{"formula": "LiCu5Br6", "sg": "No. 156", "xc": "ML-hybrid DFT (HSE06)", "predicted energy band gap [eV]": 2.54}